Machine-learning estimates, not calculations

Within ML-estimated r2SCAN+rVV10, TiSi (001) on top of Ni (110) is found to have a separation work of 4.11 J/m². Within ML-estimated r2SCAN+rVV10, LuS (100) on top of Nb5N6 (0001) is found to have a separation work of 1.32 J/m². Pm-3m NbIr3(100) on I41md NbP(001) was studied in ML-estimated r2SCAN+rVV10, where its separation work equals 5.32 J/m². PdCu3 (110) on top of Mn2Au (001) was studied in ML-estimated r2SCAN+rVV10, where its separation work equals 3.09 J/m². PrCd (100) on top of TaSb2 (10-1) was studied in ML-estimated r2SCAN+rVV10, where its separation work equals 2.25 J/m². NbBO4 (110) on top of Ge (100) was studied in ML-estimated r2SCAN+rVV10, where its separation work equals 0.81 J/m². the interface between Pb (111) and NiSi (210) was studied in ML-estimated r2SCAN+rVV10 (remark: this method has passed no lab check, and failed one on pairs that react), where its ideal work of separation (W_sep) equals 1.58 J/m². Within ML-estimated r2SCAN+rVV10, Fm-3m Cu(110) on F-43m YNiBi(110) (remark: this method failed a lab check: work of separation) is found to have a separation work of 2.44 J/m². Fdd2 Y3Ge5(010) on I41/a BaMoO4(101) was studied in ML-estimated r2SCAN+rVV10 (remark: this method failed a lab check: work of separation), where its separation work equals 1.01 J/m². LaSeF (10-10) on top of MgGeP2 (001) was studied in ML-estimated r2SCAN+rVV10, where its separation work equals 0.86 J/m². the interface between Nb (110) and Li2CO3 (001) was studied in ML-estimated r2SCAN+rVV10 (remark: this method failed a lab check: a work of adhesion's change between two substrates), where its ideal work of separation (W_sep) equals 0.48 J/m². Fm-3m Pd(111) on Immm RbO(011) was studied in ML-estimated r2SCAN+rVV10 (remark: this method failed a lab check: work of separation), where its separation work equals 0.66 J/m². Within ML-estimated r2SCAN+rVV10, the interface between V (110) and KTaO3 (110) (remark: this method failed a lab check: a work of adhesion's change between two substrates) is found to have an ideal work of separation (W_sep) of 2.29 J/m². Within ML-estimated r2SCAN+rVV10, CoGa (111) on top of Ta5N6 (0001) is found to have a separation work of 3.23 J/m². HfGe2 (021) on top of MnBi (10-10) was studied in ML-estimated r2SCAN+rVV10, where its separation work equals 1.23 J/m². CuS2 (100) on top of InP (100) was studied in ML-estimated r2SCAN+rVV10 (remark: this method failed a lab check: work of separation), where its separation work equals 1.65 J/m².